Surrogate-model predictions

estimated HSE06 run on α-quartz SiO2 (P3221), Re on the Si sublattice and Sc substituting for Si side by side (remark: shallow levels aren't counted) finished: depth of the +1/0 level below the CBM = 5.17 eV
ML-HSE06 run on 2H-WS2 (P63/mmc), complex of one Ba atom in place of a host W atom and Cl occupying one S site at nearest-neighbour separation finished: binding energy (positive if they attract) (between neutral defects) = 2 eV
ML-predicted HSE06 run on diamond-cubic Ge (Fd-3m), nearest-neighbor pair of interstitial manganese and interstitial lithium finished: binding energy at E_F = mid-gap = 0.08 eV
surrogate HSE06 run on hexagonal La2O3 (P-3m1), nearest-neighbor pair of a Co_i interstitial and substitutional N on the O sublattice (remark: shallow levels aren't counted) finished: +8/+7 ionization level above the VBM = 0.73 eV
ML-estimated HSE06 run on hafnon (HfSiO4), Al on Si's site next to Zr on Si's site (remark: shallow levels aren't counted) finished: location of ε(+2/+1) above the valence band edge = 0.03 eV
ML-predicted HSE06 run on monoclinic HfO2, P on O's site next to interstitial H finished: binding energy (positive if they attract) (Fermi level at mid-gap) = 1.1 eV
surrogate HSE06 run on β-Ga2O3 (C2/m), Mg replacing a Ga atom paired with an extra, interstitial F atom finished: binding energy (positive if they attract) (Mg_Ga(0) + F_i(+1) → Mg_Ga–F_i(+1)) = 0.86 eV
estimated HSE06 run on c-Si, one As atom in place of a host Si atom immediately neighbouring Ni at a site normally held by Si finished: pair binding energy (As_Si(+1) + Ni_Si(0) → As_Si–Ni_Si(+1)) = 0.46 eV
ML-predicted r2SCAN run on Al, O on interstitial sites, fcc finished: migration barrier = 0.93 eV
ML-estimated r2SCAN run on fcc Pt, interstitial H atom finished: migration barrier = 0.68 eV
estimated HSE06 run on bixbyite In2O3 (Ia-3), single In vacancy next to Ga substituting for In (remark: shallow levels aren't counted) finished: energy of the +1/0 transition below the conduction band bottom = 1.66 eV
surrogate r2SCAN run on SnO (P4/nmm), N atom at an interstitial site in the +1 charge state, tetragonal finished: activation energy for migration = 1.25 eV
estimated HSE06 run on zinc-blende AlAs (F-43m), Ca_Al-W_Al pair (remark: shallow levels aren't counted) finished: +2/+1 level relative to the VBM = 0.62 eV
ML-predicted HSE06 run on 2H-WSe2 (P63/mmc), nearest-neighbour pair of substitutional Nb on the W site and the Ta-on-W substitution finished: binding energy when E_F lies at mid-gap = -0.6 eV
ML-predicted HSE06 run on β-Si3N4, tantalum in place of one silicon atom next to an extra, interstitial iron atom finished: complex binding energy for total charge 0 = 1.06 eV
ML-predicted HSE06 run on rutile SnO2 (P42/mnm), 1NN complex of Mo at a site normally held by Sn with Sn at an interstitial site finished: fixed-charge binding energy for Mo_Sn(+2) + Sn_i(+4) → Mo_Sn–Sn_i(+6) = -2.61 eV
ML-predicted HSE06 run on α-Al2O3, V_Al defect paired with Li on the Al sublattice at nearest-neighbour distance (remark: shallow levels aren't counted) finished: transition level above valence band (-3/-4) = 2.56 eV
ML-estimated HSE06 run on cubic GaAs, Nb atom occupying a Ga site paired with interstitial Cu (remark: shallow levels aren't counted) finished: +2/+1 thermodynamic level (from VBM) = 0.29 eV
ML-HSE06 run on cubic BAs (F-43m), nearest-neighbour configuration of substitutional Nb on the B site and S on the As sublattice finished: binding energy (Fermi level at the conduction band's bottom) = 1.25 eV
surrogate HSE06 run on wurtzite AlN, Lu replacing an Al atom beside Be on the Al site (remark: shallow levels aren't counted) finished: energy of the 0/-1 transition above the valence band top = 1.11 eV
estimated HSE06 run on 4H-SiC, Pt on C's site next to S on C's site finished: equilibrium binding energy at the valence band's top = -1.51 eV
ML-predicted HSE06 run on wurtzite GaN (P63mc), Sb-on-Ga substitution directly beside a single As atom replacing Ga finished: neutral complex dissociation energy = 0.57 eV
ML-estimated HSE06 run on zinc-blende ZnSe, Lu on Zn's site next to Ti on Zn's site (remark: shallow levels aren't counted) finished: +3/+2 level relative to the VBM = 0.61 eV
surrogate r2SCAN run on LiTaO3 (R3c), Ga interstitial carrying total charge +3, rhombohedral finished: diffusion barrier = 1.93 eV